Predictions of a model fitted to DFT

At the ML-DFT (r2SCAN) level, Ga3Sn2Zn4 (C2/m, monoclinic) shows a shear sound velocity of 1.48 km s⁻¹.
According to ML-DFT (r2SCAN), Al10Ca4PdRh6Si2 (P4/mmm, tetragonal) has a shear sound velocity of 3.04 km s⁻¹.
At the ML-DFT (r2SCAN) level, Dy3InS6 (Cmc21, orthorhombic) shows a shear sound velocity of 2.37 km s⁻¹.
At the ML-DFT (r2SCAN) level, AgAuPd (C2/m, monoclinic) shows a shear sound velocity of 1.67 km s⁻¹.
At the ML-DFT (r2SCAN) level, La9Mn6Sn21Th2 (I4/mmm, tetragonal) shows a shear sound velocity of 2.23 km s⁻¹.
At the ML-r²SCAN+rVV10 level, La6PSb2Se3 (Cm, monoclinic) shows a shear sound velocity of 2.46 km s⁻¹.
At the ML-r²SCAN+rVV10 level, ClLaTe (P4/nmm, tetragonal) shows a shear sound velocity of 2.34 km s⁻¹.
According to ML-DFT (r2SCAN), In4NiPtSr2 (Amm2, orthorhombic) has a shear sound velocity of 1.97 km s⁻¹.
At the ML-DFT (r2SCAN) level, Ca4MgSc3N8 (R-3m) shows a shear sound velocity of 5.03 km s⁻¹.
At the ML-DFT (r2SCAN) level, MnTiO (Imm2) shows a shear sound velocity of 3.67 km s⁻¹.
According to ML-DFT (r2SCAN), La2Nd2Sn2Sr (I4/mcm, tetragonal) has a shear sound velocity of 1.91 km s⁻¹.
At the ML-DFT (r2SCAN) level, Al18Mn2Zn3 (Fd-3m, cubic) shows a shear sound velocity of 3.88 km s⁻¹.
According to ML-r²SCAN+rVV10, BiSeBr (Pnma) has a shear sound velocity of 1.27 km s⁻¹.
At the ML-r²SCAN+rVV10 level, F8Na2Pd (P-1, triclinic) shows a shear sound velocity of 2.01 km s⁻¹.
At the ML-DFT (r2SCAN) level, GePtRhSiSr (P4/nmm, tetragonal) shows a shear sound velocity of 2.37 km s⁻¹.
At the ML-DFT (r2SCAN) level, Au8InRh2 (C2/m, monoclinic) shows a shear sound velocity of 1.33 km s⁻¹.